Surrogate-model predictions

hexagonal BN, complex of As substituting for N and Ca substituting for B | ML-estimated HSE06 (remark: shallow levels aren't counted) | thermodynamic charge transition level (0/-1) from the valence band: 3.46 eV
monoclinic HfO2, Y_Hf-Li_i pair | estimated HSE06 (remark: shallow levels aren't counted) | 0/-1 ionization level above the VBM: 5.58 eV